formula  space group  system  functional  remark  result
Al (100)/Ag3AsS3 (11-20) stack  -  -  ML-r2SCAN+rVV10  this method failed a lab check  work of separation (WoS) 1.18 J m⁻²
Au6Hg7Ga7Ba4  No. 38  -  ML-r2SCAN  -  shear modulus 16.7 GPa
melt-quenched amorphous Se0.64Si0.36  -  -  ML-r2SCAN  a learned potential made the glass  DC dielectric constant 5.97
CaxPb1−xTiO3 (x = 0.5)/BaxCa1−xHfO3 (x = 0.5) heterostructure on a (001) LSAT substrate  -  -  an ML model of a dielectric-dependent hybrid with spin–orbit coupling  this method failed a lab check  conduction band offset E_c(second layer) − E_c(first layer) 1.89 eV
melt-quenched amorphous Se0.55S0.26Bi0.19  -  -  ML-r2SCAN+rVV10  a learned potential made the glass  formation energy per atom -0.04 eV per atom
melt-quenched amorphous Se0.77S0.13In0.1  -  -  ML-r2SCAN+rVV10  a learned potential made the glass  formation energy per atom -0.05 eV per atom
La4Sb3  C2/m  -  ML-r2SCAN  -  Drude plasma frequency 1.90 eV
SrxPb1−xSnO3 (x = 0.5)/NaSbO3 heterostructure on a (001) NdGaO3 substrate  -  -  an ML model of a dielectric-dependent hybrid with spin–orbit coupling  this method failed a lab check  conduction band offset E_c(second layer) − E_c(first layer) -1.43 eV
C5H5Br3GaN  No. 14  V_N× defect, N-rich conditions  ML-r2SCAN  -  formation energy E_f 3.24 eV
RhTe2/MoSe2 monolayer junction  -  -  ML-r2SCAN+rVV10 with HSE06 band edges  this method failed a lab check  electron barrier height 0.99 eV
monoclinic ZrO2 (110) contacted by MoP (10-10)  -  -  ML-r2SCAN+rVV10 with HSE06 band edges  this method failed a lab check  electron barrier height 1.84 eV
NaSrScUO6  P42/mmc  -  ML-HSE06  -  estimated E_g 3.93 eV
RbCl (110) deposited on PoO2 (111)  -  -  ML-r2SCAN+rVV10 with HSE06 band edges  -  valence band offset E_v(film) − E_v(substrate) -0.88 eV
GaAs/In0.5625Al0.4375As0.5625Sb0.4375 heterostructure on a (001) InP substrate  -  -  ML-HSE06 with spin–orbit coupling  this method failed a lab check  valence band offset E_v(first layer) − E_v(second layer) -0.17 eV
melt-quenched amorphous germanium titanium oxynitride (Ge0.78Ti0.22O1.66N0.226)  -  -  ML-r2SCAN  a learned potential made the glass  formation energy per atom -2.10 eV per atom
amorphous SiO2–HfO2 dielectric stack incorporating a layer of Lu–Dy–O with cation fractions of 50% Lu and 50% Dy  -  -  ML-r2SCAN  a learned potential made the glass; this method failed a lab check; the HfO2 is largely crystalline  threshold voltage shift ΔV_th -0.308 V